Rough figures, taken from calculations and perturbed at random.

The approximate r2SCAN number for the valence band offset (AlN less GaN) of the AlN/GaN(0001) interface is about -0.49 eV.
With the approximate HSE06 functional, the valence band offset (Al0.5Ga0.5As less GaAs) for the interface of Al0.5Ga0.5As on GaAs(001) works out to about -0.45 eV.
If you need the valence band offset (AlN less GaN) for the AlN/GaN(0001) interface, approximate HSE06 gives -0.45 eV.
We consider the interface of Ge on Si0.25Ge0.75(001) (remark: the alloy is an ordered stand-in), for which the approximate HSE06 valence band offset (Ge less Si0.25Ge0.75) is 0.32 eV.
With exchange and correlation described by approximate r2SCAN, the valence band offset (Si0.5Ge0.5 less Si) for the interface of Si0.5Ge0.5 on Si(111) (remark: the alloy is an ordered stand-in) is about 0.37 eV.
Going by approximate HSE06, the valence band offset (Al0.25Ga0.75N less GaN) for the interface of Al0.25Ga0.75N on GaN(0001) should be -0.4 eV.
For the valence band offset (GaAs less Ge) for the heterojunction formed by GaAs on (110)-oriented Ge, the approximate HSE06 value is about -0.58 eV.
[approximate HSE06] The valence band offset (InAs less GaSb) for the InAs/GaSb(001) interface is about -0.48 eV.
